Rough figures, taken from calculations and perturbed at random.

This section concerns Ba on Hf's site next to Nb on Hf's site in monoclinic HfO2 (P21/c) (remark: the host may rearrange around Ba_Hf–Nb_Hf(+1)), whose metastable transition level below conduction band (+1/0) in approximate HSE06 is about 4.5 eV.
Approximate HSE06 predicts the metastable transition level below conduction band (0/-1) for a hydrogen–oxygen defect pair (H(i)–O(i)) in β-Si3N4 (remark: the host may rearrange around H_i–O_i(-1)) to be 4.6 eV.
When a silicon–zirconium defect pair (SiLa–ZrLa) in hexagonal La2O3 (P-3m1) (remark: the host may rearrange around Si_La–Zr_La(-2)) is treated with approximate HSE06, the metastable transition level below conduction band (-1/-2) is 0.6 eV.
The approximate HSE06 functional places the metastable transition level below conduction band (+5/+4) for Al on Zr's site next to C on O's site in HfZrO4 (Pc, an ordered alloy) (remark: the host may rearrange around Al_Zr–C_O(+5); Al_Zr–C_O(+5) may not be converged) at about 2.72 eV.
Property: metastable transition level below conduction band (0/-1); system: a zirconium–vacancy defect pair (ZrLa–VLa) in A-type La2O3 (remark: the host may rearrange around Zr_La–v_La(0)); approximate HSE06 value: 3.25 eV.
As for a carbon–scandium defect pair (CN–ScAl) in 2H-AlN, the metastable transition level below conduction band (+1/0) with approximate HSE06 comes out at about 5.50 eV.
The approximate HSE06 metastable transition level below conduction band (0/-1) for a boron–vacancy defect pair (BBe–VO) in wurtzite BeO (remark: B_Be–v_O can rearrange into a lower defect) is 3.3 eV.
Approximate HSE06 puts the metastable transition level below conduction band (+1/0) for a chlorine–chlorine defect pair (ClTe–ClTe) in sphalerite ZnTe (remark: the host may rearrange around Cl_Te–Cl_Te(0)) at 1.41 eV.
Based on approximate HSE06, the metastable transition level below conduction band (+1/0) for a fluorine–silicon defect pair (FO–SiY) in cubic Y2O3 (Ia-3) is estimated at 1.59 eV.
We consider an aluminum–barium defect pair (AlHf–BaHf) in monoclinic HfO2 (remark: the host may rearrange around Al_Hf–Ba_Hf(-1)), for which the approximate HSE06 metastable transition level below conduction band (-1/-2) is about 3.53 eV.
In the approximate HSE06 description of a chlorine–vacancy defect pair (ClS–VS) in zinc blende ZnS (F-43m), the metastable transition level below conduction band (+3/+2) is 1.65 eV.
We report the approximate HSE06 metastable transition level below conduction band (+1/0) for an aluminum–chlorine defect pair (AlZn–ClS) in cubic ZnS (remark: the host may rearrange around Al_Zn–Cl_S(0)) as 0.97 eV.
